# Predictions of a model fitted to DFT for possibly hypothetical materials (not first-principles results)

Q: What does ML-r²SCAN give for the (001) surface plane of tetragonal Sr7PbBi2O2 in I4/mmm?
A: The ionisation energy is 2.99 eV.

Q: What does ML-r²SCAN give for monoclinic Ca4MnN5 in P21?
A: The low-frequency dielectric constant is 16.0.

Q: What does ML-r2SCAN+rVV10 with HSE06 band edges give for a PdCu3(100)/CaMg2Bi2(0001) stack (remark: this method failed a lab check)?
A: The Schottky barrier to the conduction band is 0.54 eV.

Q: What does ML-HSE give for monoclinic Ag2Cu2Cl5 in P21/m?
A: The predicted E_gap is 0.00 eV.